Crystal; Theory; Remark; Zero-frequency dielectric constant
amorphous Si40Al21B20Ti19 oxide; ML-r²SCAN; a learned potential made the glass; 6.00
a-(SiO2)0.964(P2O5)0.036; ML-r²SCAN; a learned potential made the glass; 3.83
a-Si32As4Te16S48 (at.%); ML-r²SCAN; a learned potential made the glass; 6.02
amorphous Nb41As39Ga20 oxide; ML-r²SCAN; a learned potential made the glass; 12.7